Estimates from a network trained on simulations for real and hypothetical materials (not first-principles results).

[ML-r²SCAN] cubic Ti₃P (space group Pm3̄m, No. 221): shear modulus = 72 GPa
[ML-r²SCAN+rVV10 with HSE06 band edges] MoSi₂(110)–ML arsenene interface (remark: this method failed a lab check): electron barrier = 0.70 eV
[ML-r²SCAN] trigonal ZrTiGeO₆ (space group P321, No. 150) (remark: without LO-TO splitting): top optical phonon = 786 cm⁻¹
[ML-GGA-PBEsol] VPt3Sn4 (space group Pnma), (210) surface: work function = 4.48 eV